crystal; space group; method; remark; result
Rb3RuO5; Amm2; ML-r²SCAN; -; m_e* 10.8 m_0
SiS2(100) [Ibam]/Ru(0001) [P6_3/mmc] interface, coincidence cell 2; -; ML-r2SCAN+rVV10; this method failed a lab check; ideal work of separation 1.66 J/m2